Machine-learning estimates, not calculations

Task: estimate the estimated HSE06 result for interstitial Be paired with an O_i interstitial in monoclinic HfO2 (remark: shallow levels aren't counted).
Answer: ε(+2/0) − E_V 1.74 eV

Task: estimate the ML-estimated HSE result for a complex of germanium replacing gallium and vanadium at an interstitial site in β-gallium(III) oxide.
Answer: E$_{bind}$ (positive = bound) for neutral defects 0.07 eV

Q: What does ML-HSE06 give for the Ag_Ga-Sn_Ga pair in crystalline InGaZnO4, with Ga and Zn ordered in rows?
A: The fixed-charge binding energy (q = +1) is 0.15 eV.

Q: What does estimated HSE06 give for Cl occupying one O site paired with one Te atom in place of a host O atom at nearest-neighbour distance in B4 ZnO (remark: shallow levels aren't counted)?
A: The transition level above valence band (+2/+1) is 0.18 eV.

Task: estimate the estimated HSE06 result for the Sn_Si-K_i complex in alpha-quartz SiO2 in P3221.
Answer: association energy for Sn_Si(0) + K_i(-1) → Sn_Si–K_i(-1) 3.42 eV

Task: estimate the ML-predicted HSE06 result for C substituting for Si with As substituting for C as its nearest neighbour in 4H-SiC.
Answer: energy released by the reaction As_C(+1) + C_Si(0) → As_C–C_Si(+1) 1.23 eV

Q: What does ML-r2SCAN give for the K interstitial in the +1 charge state in ZrO2 (tetragonal)?
A: The migration enthalpy is 1.55 eV.

Task: estimate the ML-estimated HSE06 result for a complex of one Mn atom in an interstitial position and the As_N substitutional defect at nearest-neighbour separation in wurtzite AlN.
Answer: Fermi-level-dependent binding energy at mid-gap 0.54 eV

Task: estimate the ML-predicted HSE06 result for a C atom occupying a Ge site paired with a H_i interstitial in rutile GeO2 in P42/mnm.
Answer: energy lowering upon pairing, C_Ge(0) + H_i(+1) → C_Ge–H_i(+1) 1.17 eV

Q: What does ML-predicted HSE06 give for a Li_i interstitial beside I replacing an O atom in α-Al2O3 (remark: shallow levels aren't counted)?
A: The +2/0 level relative to the VBM is 6.7 eV.

Q: What does surrogate r2SCAN give for Sb migration by the interstitial mechanism in BeO in P63mc (wurtzite, charge -1)?
A: The migration barrier is 1.5 eV.

Q: What does ML-HSE06 hybrid DFT give for N on S's site next to interstitial vanadium (V, which isn't a vacancy) in 2H-MoS2 in P63/mmc?
A: The Eb (N(S)⁻ + vanadiumᵢ²⁺ -> (N(S)–vanadiumᵢ)⁺, positive if bound) is 1.55 eV.

Task: estimate the ML-HSE06 result for the P-on-Ga substitution and Be substituting for Ga on neighbouring sites in wurtzite GaN.
Answer: binding energy, neutral complex from neutral partners 3.44 eV

Task: estimate the estimated HSE06 result for the B_Si-Zr_Si complex in HfSiO4 in I41/amd.
Answer: complex binding energy, B_Si(0) + Zr_Si(0) → B_Si–Zr_Si(0) 0.42 eV

Task: estimate the estimated HSE06 result for the nearest-neighbour pair of a single Sc atom replacing W and In substituting for W in 2H-WSe2 in P63/mmc.
Answer: binding energy (Fermi level at mid-gap) -0.16 eV

Task: estimate the estimated HSE06 result for a complex of a Mn_La substitution and Sc replacing an Al atom in rhombohedral LaAlO3.
Answer: binding energy for Mn_La(0) + Sc_Al(0) → Mn_La–Sc_Al(0) 0.33 eV